Surrogate-model predictions

wurtzite GaN (P63mc), Re_Ga substitution beside B at a Ga site; ML-estimated HSE06; binding energy of the neutral pair: 0.26 eV
4H-SiC, Co at an interstitial site in the first coordination shell of one C atom in an interstitial position; ML-estimated HSE06; binding energy for C_i(0) + Co_i(0) → C_i–Co_i(0): 2.3 eV